Estimated by a model fitted to DFT

Calculations on Mg(0001) bonded to CuAl2-structured Ta$_2$Si(101) with ML-r2SCAN+rVV10 (remark: this method has passed no lab check, and failed one on pairs that react) yield an interfacial work of separation of 2.22 J/m2.
With ML-r2SCAN+rVV10, we obtain for cubic MgTe$_2$(110) covered by orthorhombic antiperovskite Sr$_3$SiO(100) an interfacial work of separation of 1.97 J/m2.
Calculations on I4/mcm CuAl2(211) on Pm-3m SrHg(111) with ML-r2SCAN+rVV10 yield an interfacial work of separation of 1.7 J/m2.
With ML-r2SCAN+rVV10, we obtain for Fm-3m ZrN(100) on P-6m2 MoP(10-11) an interfacial work of separation of 2.74 J/m2.
With ML-r2SCAN+rVV10, we obtain for sillenite Bi$_{12}$GeO$_{20}$(100) covered by tetragonal AgYTe$_2$(001) an interfacial work of separation of 0.61 J/m2.
Calculations on β′-NbRu(101) covered by orthorhombic Cr$_3$C$_2$(101) with ML-r2SCAN+rVV10 yield an interfacial work of separation of 4.84 J/m2.
Calculations on stannite Ag$_2$ZnSnS$_4$(001) covered by orthorhombic Pb$_2$OClF(010) with ML-r2SCAN+rVV10 yield an interfacial work of separation of 0.36 J/m2.
With ML-r2SCAN+rVV10, we obtain for Fd-3m YPt2(110) on Fd-3m YIr2(110) an interfacial work of separation of 4.45 J/m2.
With ML-r2SCAN+rVV10, we obtain for Fm-3m InTe(110) on I4/m Hf5Te4(100) an interfacial work of separation of 0.83 J/m2.
With ML-r2SCAN+rVV10, we obtain for hexagonal YGa$_2$(10-11) covered by α2-Ti$_3$Al(0001) an interfacial work of separation of 2.95 J/m2.
With ML-r2SCAN+rVV10, we obtain for La(001) bonded to CrB-structured TaB(111) (remark: this method has passed no lab check, and failed one on pairs that react) an interfacial work of separation of 2.97 J/m2.
Calculations on P63/mmc Co(10-10) on Pm-3m TiIr3(100) with ML-r2SCAN+rVV10 yield an interfacial work of separation of 4.82 J/m2.
With ML-r2SCAN+rVV10, we obtain for I4/mcm Zr2Ni(101) on P42/mnm RuO2(110) an interfacial work of separation of 5.72 J/m2.
Calculations on P63/mmc Ti3AlC2(0001) on Pm-3m PdCu3(100) with ML-r2SCAN+rVV10 yield an interfacial work of separation of 4.61 J/m2.
With ML-r2SCAN+rVV10, we obtain for tetragonal CuInSe$_2$(101) covered by orthorhombic BaZnF$_4$(010) an interfacial work of separation of 0.29 J/m2.
Calculations on Fm-3m Co2FeSi(110) on I41/amd TiO2(112) with ML-r2SCAN+rVV10 (remark: this method failed a lab check: work of separation) yield an interfacial work of separation of 1.03 J/m2.
With ML-r2SCAN+rVV10, we obtain for CuPd(110) bonded to ζ-Fe2N-structured V$_2$C(111) (remark: this method has passed no lab check, and failed one on pairs that react) an interfacial work of separation of 3.54 J/m2.
Calculations on tetragonal CoGa$_3$(100) covered by cubic CoGa(110) with ML-r2SCAN+rVV10 yield an interfacial work of separation of 2.58 J/m2.
Calculations on P41212 Ti5Si4(101) on P6422 TaSi2(10-10) with ML-r2SCAN+rVV10 yield an interfacial work of separation of 3.7 J/m2.
With ML-r2SCAN+rVV10, we obtain for tetragonal MgSiAs$_2$(110) covered by tetragonal AgGaSe$_2$(110) an interfacial work of separation of 1.23 J/m2.
With ML-r2SCAN+rVV10, we obtain for P-6m2 WC(11-20) on P42/mnm TaO2(100) an interfacial work of separation of 4.57 J/m2.
With ML-r2SCAN+rVV10, we obtain for P4/mbm V3B2(201) on Fm-3m Au(110) an interfacial work of separation of 3.29 J/m2.
Calculations on L12 ScRh$_3$(100) covered by tetragonal CoSn$_2$(110) with ML-r2SCAN+rVV10 yield an interfacial work of separation of 3.45 J/m2.
Calculations on bcc Na(111) covered by cubic MgAu(100) with ML-r2SCAN+rVV10 yield an interfacial work of separation of 1.56 J/m2.